As for BaBiS2I, its ML-estimated bandgap is 2.14 eV.
As for SnH5CI2.73Br0.27N2, its ML-estimated bandgap is 1.55 eV.
As for Ba2AlSe4, its ML-estimated bandgap is 2.62 eV.
As for K2TiBr6, its ML-estimated bandgap is 1.96 eV.